Estimates, from a fitted model

The ML-estimated energy gap of BaTlAsS<sub>3</sub>, for what it's worth, is 1.28 electron-volts.
The ML-estimated bulk modulus B of InDyTiC (P6<sub>3</sub>/mmc), for what it's worth, is 116 GPa.
The ML-estimated energy gap of NbTmSr<sub>2</sub>O<sub>6</sub>, for what it's worth, is 3.96 electron-volts.
The ML-estimated C13 of CSe<sub>0.04</sub>O<sub>0.96</sub>, for what it's worth, is 1.7 GPa.